About these data: all values are estimated by a machine-learned model of the named method and are neither calculated nor measured. Some random noise has been added.

The table lists the ML-estimated HSE06 binding energy (cost of moving the two defects far apart, all species neutral) for the first-neighbour pair formed by an interstitial Sc atom and interstitial N in SiGe as 2.6 eV.
The pair binding strength (energy by which the neutral pair lies below its separate neutral constituents) obtained with ML-estimated HSE06 for a defect pair in SiGe, ordered as zinc blende (the real alloy is random) with the In_Si substitutional defect next to an extra O atom between lattice sites is 0.7 eV.
Within ML-estimated HSE06, the interstitial trapping energy for one Mn atom in an interstitial position added to a vacancy whose nearest neighbours include one Al in germanium (remark: all defects neutral) comes to 2.8 eV.
With the ML-estimated HSE06 functional, the pair binding strength (energy by which the neutral pair lies below its separate neutral constituents) for an interstitial Ta atom with a single N atom replacing Si as its nearest neighbour in SiGe, ordered as zinc blende (the real alloy is random) works out to 2.7 eV.
Within ML-estimated HSE06, the trap binding energy (last interstitial only, all species neutral, positive if trapped) for the defect in silicon made by adding one Pt atom in an interstitial position to a complex of one vacancy and one Sn on adjoining lattice sites comes to about 4.0 eV.
The ML-estimated HSE06 number for the interstitial binding energy (relative to the existing neutral cluster and a distant neutral interstitial, positive if bound) of interstitial vanadium attached to a complex of one vacancy and one Sb on adjoining lattice sites in Si (Fd-3m) is 2.6 eV.
In the ML-estimated HSE06 description of the Hf-on-Si substitution and Nb at an interstitial site side by side in SiGe, the defect binding energy (pair and separate parts all uncharged, positive means bound) is 1.1 eV.
Entry for the defect in germanium made by adding the Fe_i defect to the BeV complex: ML-estimated HSE06 interstitial detachment energy (cost of moving the added interstitial far from the cluster, all species neutral) = about 3.14 eV.
For a system consisting of a substitutional Ti atom and the Br-on-Si substitution in adjacent positions in the silicon lattice, the ML-estimated HSE06 pairing energy (isolated neutral defects minus neutral pair, positive if bound) is about 1.7 eV.
With ML-estimated HSE06, the pairing energy (isolated neutral defects minus neutral pair, positive if bound) for interstitial Nb and the N interstitial side by side in Ge is 2.5 eV.
Checked the ML-estimated HSE06 defect-pair binding energy (all species neutral, positive for attraction) for the 1NN complex of a single Ru atom replacing Ge with Al at an interstitial site in SiGe, ordered as zinc blende (the real alloy is random) and got 2.6 eV.
For the total association energy (energy released when the vacancy and all dopants come together, all species neutral) for the dopant-decorated vacancy In3BV in germanium, the ML-estimated HSE06 value is about 3.26 eV.
ML-estimated HSE06 puts the incremental binding energy (separate cluster and interstitial minus the combined complex, all neutral) for the complex formed when the Pt_i defect joins a vacancy with three Ga on neighbouring lattice sites in Ge (Fd-3m) at 4.4 eV.
The entry for the N interstitial trapped by the dopant-decorated vacancy C2V in Si (remark: all defects neutral) records the ML-estimated HSE06 stepwise interstitial binding energy as about 3.21 eV.
Our ML-estimated HSE06 estimate of the pair binding energy (neutral charge states, negative if unbound) for a defect pair in Si with La on a host lattice site next to an interstitial O atom is 1.42 eV.
Turning to SiGe, ordered as zinc blende (the real alloy is random) containing substitutional Ag on the Ge site and substitutional Ta on the Ge site as nearest neighbours, the ML-estimated HSE06 binding energy (separated minus paired, all defects neutral) amounts to about 1.41 eV.
Within the ML-estimated HSE06 approximation, the association energy (energy released on pairing, with all species neutral) for Mg on a host lattice site adjacent to one Y atom in place of a host Si atom in Si takes the value about 2.45 eV.
Based on ML-estimated HSE06, the full dissociation energy (cost of separating the cluster into a vacancy and individual dopants, all neutral) for a single Si3CV defect in Ge is estimated at about -0.39 eV.
